Estimates, from a fitted model

# ML-estimated modulus of elasticity [GPa]
CoHo2O4 | 173
Hf0.03Nb0.97B2 | 536
Pt0.85Rh0.15 | 190
Ti0.65Ta0.11V0.2208Si0.0192C | 462
CaMn | 44.5
Cr0.3Fe0.7N0.97 | 202
Mn2AlGe2 [Cmmm] | 151
HfTiNbVCrC5 | 435
Mn0.43Cr0.57 | 196
Ho3O7Sb | 221
Al2.64Ga0.36Ni2 | 220
Ce3Mn8Ge7 | 138
GaFe2.1Hg0.9N | 181
CaP7 | 67
CrN0.9409O0.0291 | 437
Mn0.2Re0.8 | 395